compound  functional  remark  ideal work of separation with unrelaxed surfaces [J m-2]
AgW gate on a-SiO₂  ML-DFT-r2SCAN  a learned potential made the glass  0.4
crystalline Nb₃Y gate on a-Al₂O₃  ML-DFT-r2SCAN  a learned potential made the glass  3.7
crystalline IrPt on amorphous HfO2 with 2 O/nm² between them  ML-DFT-r2SCAN  a learned potential made the glass  1.8
Pb3Ti on amorphous HfO2  ML-DFT-r2SCAN  a learned potential made the glass  0.9
Ta₃Bi gate on a-HfO₂  ML-DFT-r2SCAN  a learned potential made the glass  0.8
crystalline NbCa on amorphous Al2O3  ML-DFT-r2SCAN  a learned potential made the glass  3.3
crystalline Bi on amorphous ZrO2  ML-DFT-r2SCAN  a learned potential made the glass  0.2
crystalline RhW gate on a-ZrO₂, with 2 interfacial O atoms per nm²  ML-DFT-r2SCAN  a learned potential made the glass  3.0
AuMg gate on a-ZrO₂, with 2 interfacial O atoms per nm²  ML-DFT-r2SCAN  a learned potential made the glass  3.1
Pd3Tc on amorphous HfSiO4  ML-DFT-r2SCAN  a learned potential made the glass  0.7
Nb₃Au gate on a-ZrO₂, with 7 interfacial O atoms per nm²  ML-DFT-r2SCAN  a learned potential made the glass  3.0
SbAl gate on a-ZrO₂  ML-DFT-r2SCAN  a learned potential made the glass  1.9
AlSi gate on a-Al₂O₃  ML-DFT-r2SCAN  a learned potential made the glass  2.0
crystalline IrC gate on a-HfO₂, with 4.5 interfacial O atoms per nm²  ML-DFT-r2SCAN  a learned potential made the glass  2.9
LaTa gate on a-Al₂O₃  ML-DFT-r2SCAN  a learned potential made the glass  2.7
Al3Hf on amorphous HfSiO4  ML-DFT-r2SCAN  a learned potential made the glass  1.2
crystalline Tc₃Nb gate on a-HfSiO₄, with 7 interfacial O atoms per nm²  ML-DFT-r2SCAN  a learned potential made the glass  1.6
OsW gate on a-HfO₂  ML-DFT-r2SCAN  a learned potential made the glass  2.9
Ti₃Os gate on a-HfO₂  ML-DFT-r2SCAN  a learned potential made the glass  3.8
Fe₃Ti gate on a-HfSiO₄  ML-DFT-r2SCAN  a learned potential made the glass  2.2
crystalline MoVN₂ gate on a-HfO₂  ML-DFT-r2SCAN  a learned potential made the glass  2.0
Sr₃Mo gate on a-HfO₂  ML-DFT-r2SCAN  a learned potential made the glass  2.7
largely disordered HfLu on amorphous Al2O3 with 7 O/nm² between them  ML-DFT-r2SCAN  a learned potential made the glass  3.3
Al₃Cr gate on a-ZrO₂  ML-DFT-r2SCAN  a learned potential made the glass  1.9
NbGa3 on amorphous ZrO2  ML-DFT-r2SCAN  a learned potential made the glass  1.0
largely disordered IrTi gate on a-Al₂O₃  ML-DFT-r2SCAN  a learned potential made the glass  3.8
largely disordered Sc₃Zr gate on a-ZrO₂, with 4.5 interfacial O atoms per nm²  ML-DFT-r2SCAN  a learned potential made the glass  4.6
crystalline Al₃ZrN₄ gate on a-Al₂O₃  ML-DFT-r2SCAN  a learned potential made the glass  2.3
crystalline Nb3Ba on amorphous ZrO2  ML-DFT-r2SCAN  a learned potential made the glass  3.1
MgAl gate on a-ZrO₂, with 7 interfacial O atoms per nm²  ML-DFT-r2SCAN  a learned potential made the glass  3.7
V₃Ta gate on a-HfO₂, with 7 interfacial O atoms per nm²  ML-DFT-r2SCAN  a learned potential made the glass  3.1
In₃Ru gate on a-HfO₂  ML-DFT-r2SCAN  a learned potential made the glass  0.5